Task: estimate the ML-r2SCAN result for LaMgAgAu (F-43m).
Answer: average sound velocity 1.36 km/s

Q: What does ML-r2SCAN give for HfTiRe4Si4 (I4mm)?
A: The average sound velocity is 3.34 km/s.